Crystal	Symmetry	System	Theory	Formation energy E_f [eV]
EuFe12O19	P-1	neutral V(Eu), Eu-rich limit	ML-DFT (r2SCAN)	5.62